InP–In0.25Al0.5625Ga0.1875As heterointerface, coherently strained to (001)-oriented InP / ML-HSE06 with spin–orbit coupling (remark: this method failed a lab check) / conduction band step from the first layer to the second layer 0.35 eV
(103)-oriented Be5LaGe2 surface (space group #71) / ML-r2SCAN meta-GGA / surface formation energy 1.08 J/m²
Nb3Cu2S3 (space group #51) / ML-r2SCAN meta-GGA / predicted VBM–CBM gap 0.00 eV
amorphous B0.7Ti0.3O1.65 on GaN / ML-r²SCAN with hybrid band edges (remark: a learned potential made the glass; this method failed a lab check) / ΔE_c (insulator relative to the semiconductor) 1.90 eV
(11-1)-oriented Co2Ca2Sb surface (space group #15) / an ML model of the study of adsorption in HSE06+D4 (starting from r²SCAN's structures) / E_ads(H) from HSE06+D4 -0.98 eV
cubic YB6(110) contact on cubic AlP(110) / ML-r²SCAN+rVV10 with HSE06 band edges (remark: this method failed a lab check) / electron barrier height 0.69 eV
KYP2O7 (potassium yttrium pyrophosphate) (space group #4) / ML-r2SCAN meta-GGA / effective hole mass 8.4 mₑ
ZnRhRuZr (space group #47) / ML-r2SCAN meta-GGA / E_form -0.62 eV per atom